# ML estimates for known or invented materials (not calculations)

At the ML-r2SCAN+rVV10 level, a TaC(100) contact to single-layer SnS2 shows an unrelaxed interfacial cleavage energy of 1.32 J/m².